Estimated by a model fitted to DFT

According to ML-predicted HSE06, C on Al's site next to Fe on Al's site in corundum (Al2O3) (remark: shallow levels aren't counted) has a +1/0 level relative to the VBM of 3.5 eV.
At the ML-estimated HSE06 level, the C_O-K_i complex in monoclinic HfO2 in P21/c (remark: shallow levels aren't counted) shows a thermodynamic charge transition level (+4/+2) from the valence band of 2.61 eV.